Estimates from a network trained on simulations (not first-principles results)

According to ML-r²SCAN, Cu2C3Se5Br4 in P21/c has an estimated electronic band gap of 1.23 eV.
According to ML-r2SCAN+U, Rb2VF6 in Fm-3m (remark: without LO-TO splitting) has an ω_max(Γ) of 627 cm⁻¹.